Machine-learning estimates, not calculations

PtTe (0001)/SiTe2 (10-10) by estimated r2SCAN+rVV10 => separation work 0.33 J m⁻²
NbTe4 (100)/Pd (111) by estimated r2SCAN+rVV10 => separation work 1.79 J m⁻²
WS2 (0001)/YOF (01-12) by estimated r2SCAN+rVV10 => separation work 0.31 J m⁻²
CoSi (111)/ScPt3 (111) by estimated r2SCAN+rVV10 => separation work 3.66 J m⁻²
Ni(111) on B-ended Ta2B(001) (CuAl2 structure) by estimated r2SCAN+rVV10 (remark: this method has passed no lab check, and failed one on pairs that react) => ideal work of separation (W_sep) 4.76 J m⁻²
ScPd3 (110)/Bi (01-12) by estimated r2SCAN+rVV10 => separation work 2.19 J m⁻²
NiB (010)/TaB (010) by estimated r2SCAN+rVV10 => separation work 4.74 J m⁻²
PdGe (011)/PtSi (100) by estimated r2SCAN+rVV10 => separation work 2.82 J m⁻²
InBi (001)/Fe3Si (111) by estimated r2SCAN+rVV10 => separation work 1.84 J m⁻²
P42/mmc PtS(101) on P42/mnm SnO2(100) by estimated r2SCAN+rVV10 => separation work 0.79 J m⁻²
TiTc (110)/K2Se3 (100) by estimated r2SCAN+rVV10 (remark: this method failed a lab check: work of separation) => separation work 2.42 J m⁻²
monoclinic Al2O3 (100)/SnSe (100) [Pnma] by estimated r2SCAN+rVV10 => separation work 0.33 J m⁻²